Compound & Method & Remark & Static dielectric constant ε0 \\
\hline
amorphous Si0.74Mg0.26O1.399N0.228 & ML-r2SCAN & a learned potential made the glass & 6.11 \\
amorphous 64.2Ta2O5-24.5Al2O3-11.3PbO (mol%) & ML-r2SCAN & a learned potential made the glass & 14.9 \\
amorphous Al28Sb65Te7 & ML-r2SCAN & a learned potential made the glass & 23.7 \\
amorphous Al44Se32Te24 & ML-r2SCAN & a learned potential made the glass & 10.9 \\
amorphous Cu78Ga22 oxide & ML-r2SCAN & a learned potential made the glass & 13.0 \\
amorphous 96.4SiO2-3.6P2O5 (mol%) & ML-r2SCAN & a learned potential made the glass & 3.83 \\
amorphous Si43Ta39Se18 & ML-r2SCAN & a learned potential made the glass & 17.2 \\
amorphous Y61N31C8 (density 2.488 g/cm³) & ML-r2SCAN & a learned potential made the glass & 16.8 \\